Neural-network predictions for materials that may not exist

| crystal | functional | remark | mean coordination of the cations |
|---|---|---|---|
| amorphous Ni56La44 oxynitride with 14% N | ML-r2SCAN+rVV10 | a learned potential made the glass | 5.5 |